Surrogate-model predictions for known or invented materials (not simulated directly)

[ML-DFT (r2SCAN)] AgAsS2 (P21): mean electron effective mass = 0.74 electron masses
[ML-DFT (r2SCAN)] O4 Pt1 S1 (P42/m): mean electron effective mass = 4.5 electron masses